Neural-network predictions for known or invented materials (not first-principles results).

With ML-DD-RSH-CAM, we obtain for a Zn_{Ga} center in AgGa₃N₂Se₂ in P-4m2 (remark: further charges may be stable) a trap level Et − Ev (+1/0) of 0.0 eV.